crystal  space group  system  theory  specific surface energy [J/m²]
TiCrP3  No. 63  (151) surface plane  ML-DFT (r2SCAN)  1.22
MgGaCrS4  Imma  (010) surface  ML-r2SCAN+rVV10  0.77
LiIn4AlS8  F-43m  (100) surface  ML-r2SCAN+rVV10  0.54
La3Mn4Sn4  No. 71  (100) surface plane  ML-DFT (r2SCAN)  1.11
Mn2Ag5Mg  Pbam  (010) surface  ML-DFT (r2SCAN)  1.15
Co6PdO8  No. 71  (011) surface plane  ML-DFT (r2SCAN)  1.22
Sr3Zn27As6P2Os  No. 1  (012) surface plane  ML-DFT (r2SCAN)  0.72
PdAuZnAl  F-43m  (331) surface  ML-DFT (LDA)  1.46
Rb3Ni2SbO6  No. 12  (20-1) surface plane  ML-DFT (r2SCAN)  0.45
RhScIr2  No. 225  (331) surface plane  ML-DFT (PBEsol)  2.42
SrCaPdO3  No. 12  (101) surface plane  ML-DFT (r2SCAN)  1.00
CaSnN2  No. 122  (110) surface plane  ML-r2SCAN+rVV10  1.50